{"formula": "K2UNp2Se6", "sg": "R3m", "xc": "ML-r2SCAN+rVV10", "estimated energy gap [eV]": 0.31}
{"formula": "stack of two BiS2O5(OH) monolayers", "xc": "ML-r2SCAN+rVV10", "remark": "this method failed a lab check", "work of adhesion (W_ad) [J/m^2]": 0.319}
{"formula": "monoclinic Cs3Sc2YTe6", "sg": "C2/m", "xc": "ML-r2SCAN+rVV10", "formation energy per atom [eV per atom]": -1.55}
{"formula": "rhombohedral barium orthoarsenate", "sg": "R-3m", "case": "Te_As center", "xc": "ML-DD-RSH-CAM", "remark": "further charges may be stable", "(1+/0) defect level above the top of the valence band [eV]": 5.51}
{"formula": "monoclinic BaCa2NpO6", "sg": "P21/c", "xc": "ML-HSE06", "estimated energy gap [eV]": 4.15}
{"formula": "R-3 Y6WO12(01-12) with a R-3m RbYS2(10-14) overlayer", "xc": "ML-r2SCAN+rVV10 with HSE06 band edges", "VBO (RbYS2 − Y6WO12) [eV]": 1.63}
{"formula": "Mo(110)/bixbyite-type In2O3(110) interface", "xc": "ML-r2SCAN+rVV10 with HSE06 band edges", "E_c − E_F at the interface [eV]": -0.58}
{"formula": "SrMg2As2", "sg": "P-3m1", "case": "Pr on Mg's site", "xc": "ML-HSE06", "remark": "further charges may be stable; 4f levels left out", "(1+/0) defect level above the top of the valence band [eV]": 1.82}
{"formula": "monoclinic ZrTi3SnSbAs", "sg": "Cm", "xc": "ML-r2SCAN", "elastic shear modulus [GPa]": 60}
{"formula": "Ia-3 Gd2O3(110) with a Pnma GeSe(100) overlayer", "xc": "ML-r2SCAN+rVV10 with HSE06 band edges", "remark": "4f levels left out", "VBO (GeSe − Gd2O3) [eV]": 2.82}
{"formula": "Zr3Mo on amorphous ZrO2", "xc": "ML-r2SCAN", "remark": "a learned potential made the glass", "W_sep (unrelaxed) [J/m^2]": 3.97}
{"formula": "orthorhombic Sn4P2BrNO8", "sg": "Ama2", "xc": "ML-r2SCAN", "high-frequency dielectric constant": 4.31}
{"formula": "IrSr on a ZrO2 substrate", "xc": "ML-r2SCAN", "remark": "a learned potential made the glass", "W_sep (unrelaxed) [J/m^2]": 2.61}
{"formula": "CdCr on a HfO2 substrate", "xc": "ML-r2SCAN", "remark": "a learned potential made the glass; this method failed a lab check", "EWF [eV]": 3.77}
{"formula": "AlSb/GaP0.25Sb0.75 interface on InP(001)", "xc": "ML-HSE06 with spin–orbit coupling", "remark": "this method failed a lab check", "CBO (GaP0.25Sb0.75 − AlSb) [eV]": -0.08}
{"formula": "Zr26SnN32", "sg": "Fmmm", "case": "(111) surface", "xc": "ML-r2SCAN", "adsorption energy E_ads of F at the r2SCAN level [eV]": -2.00}